Estimated by a model fitted to DFT

[estimated r²SCAN+rVV10] Cmcm NiB(010) on C2/m AlNbO4(110) (remark: this method failed a lab check: work of separation): ideal work of separation (W_sep) = 0.81 J m⁻²
[estimated r²SCAN+rVV10] AlB2-type ThNi2 (10-10)/cubic NiAl (110) stack: ideal work of separation (W_sep) = 3.83 J m⁻²